Approximate values: calculated results with some random noise added.

When substitutional Ga on the Al site next to substitutional Ga on the Al site (Ga_Al–Ga_Al) in θ-aluminium oxide (C2/m) (remark: some electrons of Ga_Al–Ga_Al(-2) may be the host's own; the host may rearrange around Ga_Al–Ga_Al(-2)) is treated with approximate r2SCAN, the transition level above valence band (0/-2) is 5.3 eV.
Checked the approximate r2SCAN lowest energy found relative to the nearest pair (charge -1, 4.92 Å apart) for substitutional Ti on the Hf site next to substitutional N on the O site (Ti_Hf–N_O) in monoclinic hafnium dioxide and got 0.0 eV.
Checked the approximate r2SCAN unrelaxed work of separation for CdNi on amorphous SiO2 (remark: a learned potential made the glass) and got about 0.64 J/m².
For the migration barrier (within the (0 0 1) plane) for Hf migration by the vacancy mechanism in YOF (R-3m, rhombohedral, on Y's site, paired with a vacancy of Y, charge -2), the approximate HSE06 value is about 2.7 eV.
The approximate HSE06 result for the binding energy (positive if they attract) (C_O(-2) + Si_Hf(0) → C_O–Si_Hf(-2)) of substitutional Si on the Hf site next to substitutional C on the O site (Si_Hf–C_O) in ordered Hf₀.₅Zr₀.₅O₂ (Pc, ordered arrangement of the alloy atoms) is 1.04 eV.
